Estimated by a model fitted to DFT

According to ML-predicted HSE06, H_Si + V_Si complex [+1] in silicon has a long-range migration barrier of 1.64 eV.

At the ML-predicted HSE06 level, Ga on the O sublattice paired with a vacancy on the Zn sublattice at nearest-neighbour distance in wurtzite ZnO shows a binding energy (positive if they attract) (Ga_O(+3) + v_Zn(-2) → Ga_O–v_Zn(+1)) of 5.25 eV.

At the ML-predicted HSE06 level, Be on Ca's site next to Na on Ca's site in CaF2 (Fm-3m) shows a pair binding energy at total charge -2 of -0.23 eV.

At the estimated HSE06 level, K on the C sublattice and a single O atom replacing C side by side in diamond (remark: shallow levels aren't counted) shows a transition level above valence band (-1/-2) of 3.3 eV.